All results below come from a machine-learned surrogate that estimates what the named method would give; none is a calculation or measurement. Some random noise has been added.

For a single P atom replacing Si at an interface site in the TiGa3/Si(001) stack (remark: an idealized interface), the interface segregation energy at the ML-predicted r2SCAN level of theory is -0.8 eV.
The predicted defect-pair binding energy (all species neutral, positive for attraction) for the 1NN complex of the W interstitial with Sc occupying one Si site in SiGe, ordered as zinc blende (the real alloy is random), using ML-predicted HSE06, is 1.9 eV.
In ML-predicted HSE06, the sequential binding energy (energy with which the preformed neutral cluster holds one further neutral interstitial) associated with one B atom in an interstitial position added to the vacancy-dopant cluster Ga4V in silicon is 3.6 eV.
The ML-predicted HSE06 attachment energy (one extra neutral interstitial joining a neutral cluster, positive if bound) for the W_i defect added to the dopant-decorated vacancy Be3V in silicon is 1.97 eV.
We consider Pd(001) on wurtzite-type ZnO(10-10) with F at 1/4 monolayer coverage between them (remark: this method failed a lab check: a work of adhesion's change between two substrates), for which the ML-predicted r2SCAN+rVV10 relaxed work of adhesion is 1.5 J/m2.
We consider F at an interstitial site where amorphous Al0.7Ca0.3O1.35 meets SiGe3(001) (remark: an idealized interface; a learned potential made the glass), for which the ML-predicted r2SCAN interface segregation energy is about -2.6 eV.
At the ML-predicted HSE06 level, the binding energy (cost of moving the two defects far apart, all species neutral) for substitutional Ge on the Zn site and Sr at a site normally held by Zn side by side in zinc-blende ZnSe is 0.7 eV.
At the ML-predicted HSE06 level, the binding energy (drop in energy from two distant neutral defects to one neutral pair) for a single Cr interstitial in the first coordination shell of an extra Cr atom between lattice sites in silicon is about 0.7 eV.
As for the H_i defect and a single Si atom replacing La side by side in LaAlO3 (R-3c), the pair binding energy (neutral charge states, negative if unbound) with ML-predicted HSE06 comes out at 3.2 eV.
The ML-predicted HSE06 result for the defect binding energy (pair and separate parts all uncharged, positive means bound) of a single Li atom replacing Ge as a nearest neighbour of the vanadium-on-Ge substitution in SiGe, ordered as zinc blende (the real alloy is random) is about 1.2 eV.
